Estimated by a model fitted to DFT

Task: estimate the ML-estimated r²SCAN+rVV10 result for tetragonal Ti$_{5}$Se$_{4}$ (110) covered by hcp Os (10-10).
Answer: interface separation energy 2.51 J m-2

Task: estimate the ML-estimated r²SCAN+rVV10 result for tetragonal CuGaSe$_{2}$ (110) covered by orthorhombic SrSn (111) (remark: this method failed a lab check: work of separation).
Answer: interface separation energy 1.16 J m-2

Q: What does ML-estimated r²SCAN+rVV10 give for P63/mmc Na3P(0001) on R-3m GaGeTe(0001)?
A: The interface separation energy is 0.33 J m-2.

Q: What does ML-estimated r²SCAN+rVV10 give for Fm-3m LuN(100) on I4/mmm Sr4As2O(001)?
A: The interface separation energy is 0.61 J m-2.

Task: estimate the ML-estimated r²SCAN+rVV10 result for δ-UO$_{3}$ (110) covered by tetragonal Ba$_{2}$CaWO$_{6}$ (112).
Answer: interface separation energy 1.99 J m-2

Q: What does ML-estimated r²SCAN+rVV10 give for antiperovskite Ti$_{3}$InN (110) covered by cubic YZn (110)?
A: The interface separation energy is 2.91 J m-2.

Q: What does ML-estimated r²SCAN+rVV10 give for a Be (0001)/PdCoO$_{2}$ (01−11) stack (remark: this method has passed no lab check, and failed one on pairs that react)?
A: The work of interfacial separation per unit area is 3.52 J m-2.

Q: What does ML-estimated r²SCAN+rVV10 give for F-43m CdSe(100) on P-3m1 BaMg2P2(10-11)?
A: The interface separation energy is 0.95 J m-2.

Q: What does ML-estimated r²SCAN+rVV10 give for tetragonal Zr$_{3}$Te (110) covered by tetragonal Pd$_{4}$Se (100)?
A: The interface separation energy is 5.31 J m-2.

Q: What does ML-estimated r²SCAN+rVV10 give for Ccce AuSn4(010) on Fm-3m Yb(111)?
A: The interface separation energy is 1.99 J m-2.

Task: estimate the ML-estimated r²SCAN+rVV10 result for Cmcm SrSn(010) on Cmcm La3TaO7(110) (remark: this method failed a lab check: work of separation).
Answer: interface separation energy 0.97 J m-2

Task: estimate the ML-estimated r²SCAN+rVV10 result for Im-3m Cr(110) on P63/mmc SrCuAs(10-10) (remark: this method failed a lab check: work of separation).
Answer: interface separation energy 1.69 J m-2

Task: estimate the ML-estimated r²SCAN+rVV10 result for I4/mcm Nb5Si3(100) on P63/mmc Re(0001).
Answer: interface separation energy 4.5 J m-2

Q: What does ML-estimated r²SCAN+rVV10 give for hexagonal Ta$_{4}$AlC$_{3}$ (0001) covered by tetragonal MoSi$_{2}$ (001)?
A: The interface separation energy is 4.5 J m-2.

Task: estimate the ML-estimated r²SCAN+rVV10 result for Pm-3m Ti3AlC(111) on Pmmn TaNi3(100).
Answer: interface separation energy 4.59 J m-2

Task: estimate the ML-estimated r²SCAN+rVV10 result for Fm-3m PbS(110) on R-3m LiRhO2(10-14).
Answer: interface separation energy 1.25 J m-2

Q: What does ML-estimated r²SCAN+rVV10 give for a Ti (0001)/LaGaO$_{3}$ (010) stack (remark: this method failed a lab check: a work of adhesion's change between two substrates)?
A: The work of interfacial separation per unit area is 4.89 J m-2.

Q: What does ML-estimated r²SCAN+rVV10 give for Fm-3m DyH2(111) on I4/mcm Ni2B(211)?
A: The interface separation energy is 2.75 J m-2.

Q: What does ML-estimated r²SCAN+rVV10 give for fcc Al (111) covered by C15 HfMo$_{2}$ (111)?
A: The interface separation energy is 4.19 J m-2.

Task: estimate the ML-estimated r²SCAN+rVV10 result for orthorhombic CaH$_{2}$ (011) covered by fcc Au (111) (remark: this method failed a lab check: work of separation).
Answer: interface separation energy 1.2 J m-2

Task: estimate the ML-estimated r²SCAN+rVV10 result for monoclinic SrAl$_{4}$O$_{7}$ (100) covered by α-B$_{6}$O (0001).
Answer: interface separation energy 1.58 J m-2

Q: What does ML-estimated r²SCAN+rVV10 give for Y(0001) on SrSnO3(001) (orthorhombic perovskite structure) (remark: this method failed a lab check: a work of adhesion's change between two substrates)?
A: The work of interfacial separation per unit area is 4.36 J m-2.

Q: What does ML-estimated r²SCAN+rVV10 give for cubic HfN (100) covered by tetragonal CuAu (001)?
A: The interface separation energy is 2.48 J m-2.

Task: estimate the ML-estimated r²SCAN+rVV10 result for tetragonal AcOBr (001) covered by fcc Ag (100) (remark: this method failed a lab check: work of separation).
Answer: interface separation energy 0.34 J m-2